These calculated values have been blurred a little, so none is exact.

What does approximate HSE give for the pairing energy for neutral pair from neutral constituents (isolated defects minus complex) of the C_{S}-C_{S} associate in tungstenite (tungsten disulfide) (P6₃/mmc, no. 194)? 0.65 eV.
The approximate r²SCAN (VASP, relaxed) result for the segregation energy E_seg from the bulk of Sn for Ge in plane 2 (site 4, with 1 Ti, 3 Ge and 1 Si as neighbours) at a contact of amorphous Ti0.33(Si,Ge)0.67 on Si0.5Ge0.5, sample 4 is -0.01 eV.
When the V_{Si}-Au_{Si} associate in silicon is treated with approximate HSE, the pairing energy for neutral pair from neutral constituents (isolated defects minus complex) is 3.22 eV.
For the InAs(110) [F4̄3m]/AgAlO₂(101̄0) [P6₃/mmc] interface, the approximate r²SCAN+rVV10 with HSE06 band edges band offset VBM(film) − VBM(substrate) is 1.17 eV.
Density functional theory with approximate HSE puts the metastable transition level ε(4+/3+) measured down from the CBM for the Hᵢ-N_{O} associate in rhombohedral LAO (R3̄c, no. 167) at about 4.03 eV.
Method: approximate HSE; property: transition level ε(0/-) measured from the VBM; structure: N on O's site next to Y on Zr's site in ZrSiO4 (I41/amd); value: about 1.93 eV.
The table lists the approximate HSE pairing energy for neutral pair from neutral constituents (isolated defects minus complex) for the Hᵢ-W_{In} associate in bixbyite indium(III) oxide as 0.55 eV.
For C on Si's site next to P on Si's site in zinc-blende SiGe (F-43m, an ordered alloy) (remark: C_Si–P_Si(+1) can rearrange into a lower defect; C_Si(0) can rearrange into a lower defect; P_Si(+1) can rearrange into a lower defect), the pairing energy for Fermi energy at the conduction band edge (isolated defects minus complex) at the approximate HSE level of theory is 0.1 eV.
The approximate r²SCAN value of the pairing energy for O_{P}⁺ + Hᵢ⁺ → (O_{P}–Hᵢ)²⁺ (isolated defects minus complex) for the Hᵢ-O_{P} associate in gallium phosphide is about 0.5 eV.
Entry for the Ti₅Si₃/BeTe(110) interface (remark: this method failed a lab check: a barrier's change between two contacts on one III–V crystal; this method failed a lab check: a barrier's change between two nitrides or other such compounds on Si or Ge): approximate r²SCAN with HSE06 band edges p-type SBH = about 0.75 eV.
Modelling monolayer PdS₂ stacked on monolayer MoSe₂ (remark: this method failed a lab check: barrier for holes) with approximate r²SCAN+rVV10 with HSE06 band edges, one finds that the band offset VBM(bottom layer) − VBM(top layer) is about 0.72 eV.
Approximate r²SCAN predicts the activation energy for diffusion (E_a) for vacancy-assisted diffusion of substitutional Nb on Pt sites in platinum (remark: The lowest form has the vacancy as far from the guest as the definition allows, so they may repel, and be kept together only by the definition) to be about 2.8 eV.
